Surrogate-model predictions for known or invented materials (not simulated directly)

With ML-r2SCAN, we obtain for amorphous Sb63Ta37 oxide (remark: a learned potential made the glass) a predicted electronic gap counting tail states of 2.91 eV. Calculations on a MoNb gate electrode on a-HfO2 with ML-r2SCAN (remark: a learned potential made the glass) yield an unrelaxed work of separation of 2.83 J/m^2. With ML-r²SCAN+rVV10 with HSE06 band edges, we obtain for the cubic TiN(100)/trigonal La2O3(01-11) interface (remark: this method failed a lab check) a φ_Bn of 1.32 eV. With ML-r²SCAN+rVV10, we obtain for a bilayer of ZnSeO3(H2O) (remark: this method failed a lab check) a W_sep of 0.267 J/m^2. Calculations on TaTiN3(110) surface (Pna2_1) with ML-r2SCAN yield a surface energy γ of 1.45 J/m^2. Calculations on Pd(111) on MoB2(01−12) (rhombohedral MoB2 structure) with ML-r²SCAN+rVV10 (remark: this method failed a lab check) yield an ideal work of separation of 3.98 J/m^2. With ML-r²SCAN+rVV10, we obtain for amorphous Ta87Pb13 oxide (remark: a learned potential made the glass) a density (d) of 7.66 g/cc. With an ML model of a dielectric-dependent hybrid + SOC, we obtain for the AgTaO3/Pb0.5Ba0.5SnO3 heterojunction (substrate: LaScO3(001)) (remark: this method failed a lab check) a valence band discontinuity ΔE_v (positive if higher in AgTaO3) of 0.52 eV. Calculations on the oxygen self-interstitial (O_{i}) in alpha-bismuth tetratitanate (under the most favorable growth conditions for the defect) with ML-r²SCAN with HSE06 band edges (remark: further charges may be stable) yield a defect formation energy E^f for a mid-gap Fermi level of 2.08 eV. Calculations on W6GaSi (Pm-3) with ML-r2SCAN yield a plasma energy of 5.30 eV. Calculations on a-Y0.74Ti0.26O1.63 with ML-r²SCAN+rVV10 (remark: a learned potential made the glass) yield a modulus of elasticity of 117 GPa. With ML-r²SCAN+U, we obtain for Mn2CoSiTe2O2 (P1) a predicted band gap E_g of 0.11 eV.